δ-NbN(100)/molybdenum diselenide (0001) Schottky contact | ML-r2SCAN+rVV10 with HSE06 band edges (remark: this method failed a lab check) | Schottky barrier Φ_n: 0.32 eV
bismuth(0001)/lanthanum fluorosulfide (001) Schottky contact | ML-r2SCAN+rVV10 with HSE06 band edges (remark: this method failed a lab check) | Schottky barrier Φ_n: -0.01 eV
hexagonal carbon(0001)/bismuth oxyselenide (101) Schottky contact | ML-r2SCAN+rVV10 with HSE06 band edges (remark: this method failed a lab check) | Schottky barrier Φ_n: 0.43 eV
P-3m1 PtSe2(0001) on F-43m BeTe(110) | ML-r2SCAN+rVV10 with HSE06 band edges (remark: this method failed a lab check) | Schottky barrier Φ_n: 1.68 eV
tantalum arsenide (001)/InGaN2(100) [wurtzite (11-20)] Schottky contact | ML-r2SCAN+rVV10 with HSE06 band edges (remark: this method failed a lab check) | Schottky barrier Φ_n: -0.19 eV
niobium(110)/rubidium hydride (100) Schottky contact | ML-r2SCAN+rVV10 with HSE06 band edges (remark: this method failed a lab check) | Schottky barrier Φ_n: 0.32 eV
Pd7Se2(100)/tin monoxide (001) Schottky contact | ML-r2SCAN+rVV10 with HSE06 band edges (remark: this method failed a lab check) | Schottky barrier Φ_n: -0.02 eV
Ir4Si5(100)/cubic hafnium oxide (111) Schottky contact | ML-r2SCAN+rVV10 with HSE06 band edges (remark: this method failed a lab check) | Schottky barrier Φ_n: 1.44 eV
tantalum diantimonide (001)/tellurium dioxide (110) Schottky contact | ML-r2SCAN+rVV10 with HSE06 band edges (remark: this method failed a lab check) | Schottky barrier Φ_n: 1.82 eV
iridium oxide (100)/tin dioxide (110) Schottky contact, coincidence cell 3 | ML-r2SCAN+rVV10 with HSE06 band edges (remark: this method failed a lab check) | Schottky barrier Φ_n: 0.13 eV
Cmcm VB(010) on Fm-3m MgO(100) | ML-r2SCAN+rVV10 with HSE06 band edges (remark: this method failed a lab check) | Schottky barrier Φ_n: 1.96 eV
Pa-3 PdAs2(110) on I-42d CdSnAs2(110) | ML-r2SCAN+rVV10 with HSE06 band edges (remark: this method failed a lab check) | Schottky barrier Φ_n: -0.19 eV
titanium digermanide (111)/KErS2(0001) Schottky contact | ML-r2SCAN+rVV10 with HSE06 band edges (remark: this method failed a lab check; 4f levels left out) | Schottky barrier Φ_n: 3.01 eV
Fm-3m Au(100) on Pnma MoO3(100) | ML-r2SCAN+rVV10 with HSE06 band edges (remark: this method failed a lab check) | Schottky barrier Φ_n: 0.25 eV
titanium aluminide (110)/Sr3BiN(110) Schottky contact | ML-r2SCAN+rVV10 with HSE06 band edges (remark: this method failed a lab check) | Schottky barrier Φ_n: 0.60 eV
copper dialuminide (211)/CaGe2O5(100) Schottky contact | ML-r2SCAN+rVV10 with HSE06 band edges (remark: this method failed a lab check) | Schottky barrier Φ_n: 0.58 eV
ditantalum nitride (10-10)/monoclinic alumina(100) Schottky contact | ML-r2SCAN+rVV10 with HSE06 band edges (remark: this method failed a lab check) | Schottky barrier Φ_n: 1.84 eV
hafnium diboride (10-11)/strontium stannate (001) Schottky contact | ML-r2SCAN+rVV10 with HSE06 band edges (remark: this method failed a lab check) | Schottky barrier Φ_n: -0.03 eV
lutetium(10-10)/boron arsenide (110) Schottky contact, coincidence cell 3 | ML-r2SCAN+rVV10 with HSE06 band edges (remark: this method failed a lab check) | Schottky barrier Φ_n: 1.23 eV
dirhodium phosphide (100)/bismuth trifluoride (101) Schottky contact | ML-r2SCAN+rVV10 with HSE06 band edges (remark: this method failed a lab check) | Schottky barrier Φ_n: 1.82 eV
silver(110)/V2MoO8(010) Schottky contact | ML-r2SCAN+rVV10 with HSE06 band edges (remark: this method failed a lab check) | Schottky barrier Φ_n: -0.05 eV
P6222 NbSi2(10-10) on P-31m BaSb2O6(10-11) | ML-r2SCAN+rVV10 with HSE06 band edges (remark: this method failed a lab check) | Schottky barrier Φ_n: 0.46 eV
diiron boride (001)/Sr2ZnN2(001) Schottky contact | ML-r2SCAN+rVV10 with HSE06 band edges (remark: this method failed a lab check) | Schottky barrier Φ_n: 0.94 eV
rhodium monotelluride (10-11)/barium selenide (100) Schottky contact | ML-r2SCAN+rVV10 with HSE06 band edges (remark: this method failed a lab check) | Schottky barrier Φ_n: 1.16 eV
chrome carbide (001)/zinc selenide (110) Schottky contact | ML-r2SCAN+rVV10 with HSE06 band edges (remark: this method failed a lab check) | Schottky barrier Φ_n: 0.30 eV
hexagonal niobium nitride (10-10)/aluminum antimonide (100) Schottky contact, coincidence cell 2 | ML-r2SCAN+rVV10 with HSE06 band edges (remark: this method failed a lab check) | Schottky barrier Φ_n: 1.25 eV
Ir3Si(001)/potassium tetrachloropalladate(II) (001) Schottky contact | ML-r2SCAN+rVV10 with HSE06 band edges (remark: this method failed a lab check) | Schottky barrier Φ_n: 1.30 eV
P-3m1 Ta2C(01-11) on Fm-3m KF(100) | ML-r2SCAN+rVV10 with HSE06 band edges (remark: this method failed a lab check) | Schottky barrier Φ_n: 1.64 eV
niobium arsenide (001)/SrCuAs(11-20) Schottky contact | ML-r2SCAN+rVV10 with HSE06 band edges (remark: this method failed a lab check) | Schottky barrier Φ_n: 0.40 eV
samarium(0001)/LiTa3O8(110) Schottky contact | ML-r2SCAN+rVV10 with HSE06 band edges (remark: this method failed a lab check; 4f levels left out) | Schottky barrier Φ_n: 0.29 eV
P63/mmc Hf(0001) on P63mc BeO(10-10), fit 3 | ML-r2SCAN+rVV10 with HSE06 band edges (remark: this method failed a lab check) | Schottky barrier Φ_n: 4.52 eV
zirconium dihydride (112)/RbLuSe2(0001) Schottky contact | ML-r2SCAN+rVV10 with HSE06 band edges (remark: this method failed a lab check) | Schottky barrier Φ_n: 2.54 eV